# Neural-network predictions for real and hypothetical materials (not first-principles results)

ScTa$_4$Fe$_2$GeRu$_2$ (space group I4mm) by ML-DFT-r2SCAN (remark: without LO-TO splitting) -> highest-frequency Γ mode without LO–TO splitting 292 cm^-1